Properties predicted by machine learning for real and hypothetical materials (not first-principles results)

Calculations on the interface between Sr(111) and Ti-terminated Mn5Si3-type Ti5Si3(10−11) with ML-r2SCAN+rVV10 (remark: this method failed a lab check) yield a work of separation of 1.75 J/m².

With an ML model of a dielectric-dependent hybrid + SOC, we obtain for the KTaxSb1−xO3 (x = 0.5)/SrSnO3 heterojunction, coherently strained to (001)-oriented SrTiO3 (remark: this method failed a lab check) a hole barrier from the first layer into the second of -0.01 eV.